Formula & Symmetry & Case & Theory & Remark & Result \\
\hline
amorphous Zr₂₂.₇Hf₆.₇Si₄O₆₆.₇ & - & - & ML-r2SCAN+rVV10 & a learned potential made the glass & density 5.9 g cm⁻³ \\
Ga(010)–monolayer PtSe₂ interface & - & - & ML-r2SCAN+rVV10 with HSE06 band edges & this method failed a lab check & Φ_Bn 0.9 eV \\
La₂I₃Cl₃ & No. 8 & (021) facet & ML-r²SCAN & - & surface energy σ 0.1 J/m2 \\
Dy₂Mg₄HgTe₄S₄ & No. 2 & (1-20) facet, from the bulk band edges & ML-r²SCAN & 4f levels left out & valence band maximum below the vacuum level 5.5 eV \\
amorphous Nb₀.₉Hf₀.₁O₂.₄₅/monolayer WSe₂ heterojunction & - & - & ML-r2SCAN with hybrid band edges & a learned potential made the glass; this method failed a lab check & conduction-edge offset (barrier for electrons) -0.4 eV \\
Hf₁₅Sc₂Ti₁₀V₃Si₁₂Ge₈ & No. 83 & - & ML-r²SCAN & - & predicted band gap E_g 0.0 eV \\
Y₂SnTe & No. 15 & (001) facet & ML-r²SCAN & - & work function 3.9 eV \\
CaZnTe₂ & No. 31 & (210) facet, from the bulk band edges & ML-r2SCAN+rVV10 & - & valence band maximum below the vacuum level 5.1 eV \\
amorphous Al₂₁.₅Hf₁₃.₇Si₆.₂O₃₁.₆N₂₆.₉ & - & - & ML-r2SCAN+rVV10 & a learned potential made the glass & formation energy E_f -2.4 eV/atom \\
β-In0.5Ga1.5O3/β-AlGaO3 on β-AlIn0.25Ga0.75O3(001) & - & - & an ML model of a dielectric-dependent hybrid + SOC & this method failed a lab check & conduction band offset (β-AlGaO₃ relative to β-In₀.₅Ga₁.₅O₃) 1.3 eV \\
La₂Pd₄Cu₃ & No. 64 & - & ML-r²SCAN & - & plasma energy ħω_p 2.9 eV \\
Be5Si2N6 & P212121 & interstitial N & ML-r2SCAN with HSE06 band edges & further charges may be stable & transition level ε(0/-) measured from the VBM 3.0 eV \\
Be(10-11) on Bi₂O₂Se(103) & - & - & ML-r2SCAN+rVV10 & this method failed a lab check & work per unit area to separate the interface into two free surfaces 1.6 J/m2 \\
PtSn & No. 12 & (001) facet & ML-r²SCAN & - & work function 4.5 eV \\
SrZnS₂ & No. 127 & N replacing S, growth conditions giving the lowest defect formation energy & ML-r2SCAN+rVV10 with HSE06 band edges & further charges may be stable & defect formation energy at mid-gap 2.6 eV \\
MnFe2B4 & I4/m & - & ML-r²SCAN & - & plasma energy ħω_p 2.5 eV \\
β-Al₁.₅In₀.₂₅Ga₀.₂₅O₃/β-Al₀.₇₅In₀.₅Ga₀.₇₅O₃ heterostructure on a (−201) β-Ga₂O₃ substrate & - & - & an ML model of a dielectric-dependent hybrid + SOC & this method failed a lab check & conduction band offset (β-Al₀.₇₅In₀.₅Ga₀.₇₅O₃ relative to β-Al₁.₅In₀.₂₅Ga₀.₂₅O₃) -0.8 eV \\
SrSnO₃/LaAlₓSc₁₋ₓO₃ (x = 0.25) heterostructure on a (001) SrZrO₃ substrate & - & - & an ML model of a dielectric-dependent hybrid + SOC & this method failed a lab check & valence band offset (SrSnO₃ relative to LaAl₀.₂₅Sc₀.₇₅O₃) -0.6 eV \\
Hf₅Ge₃(10-10) on AlP(100) & - & - & ML-r2SCAN+rVV10 & this method failed a lab check & work per unit area to separate the interface into two free surfaces 3.0 J/m2 \\
amorphous Ge63Mn30Ti7 oxide & - & - & ML-r²SCAN & a learned potential made the glass & predicted bandgap with tail states 2.9 eV \\
Ba2Be2GaGe & P63mc & - & ML-r²SCAN & - & enthalpy of formation -0.3 eV/atom \\
ScZn₃AgSb₄Se₁₀S & No. 20 & interstitial Se & ML-r2SCAN with HSE06 band edges & further charges may be stable & transition level ε(+/0) measured from the VBM 0.4 eV \\
Rb15Gd3Dy2F30 & P-1 & - & ML-r²SCAN & - & effective mass of electrons 0.6 m₀ \\
amorphous GeSbTeS (atomic ratio Ge:Sb:Te:S = 13:17:51:19) & - & - & ML-r2SCAN+rVV10 & a learned potential made the glass & Young's modulus E 20 GPa \\
R3m InSe(0001) on Fm-3m RbF(100) & - & - & ML-r2SCAN+rVV10 with HSE06 band edges & - & valence band offset (InSe relative to RbF) 2.0 eV \\
C₁₀H₁₀O₆ & No. 2 & interstitial O, growth conditions giving the lowest defect formation energy & ML-r2SCAN with HSE06 band edges & further charges may be stable & defect formation energy at mid-gap 1.6 eV \\
VH₂/AlSb(001) interface & - & - & ML-r²SCAN & - & interfacial energy γ 1.1 J/m2 \\
SrGaOP & Pca21 & - & ML-r²SCAN & - & optical dielectric constant 5.7 \\
LaNi₂O₆ & No. 162 & - & ML-r2SCANh & - & predicted band gap E_g 1.1 eV \\
KLiBaH₄ & No. 146 & (11-20) facet, from the bulk band edges & ML-HSE06 & - & valence band maximum below the vacuum level 5.0 eV \\
KHoS₂ & No. 166 & - & ML-HSE06 & 4f levels left out & predicted band gap E_g 3.3 eV \\
Cs₂Hg₃Br₈ & No. 12 & - & ML-r2SCAN+rVV10 & - & enthalpy of formation -1.0 eV/atom \\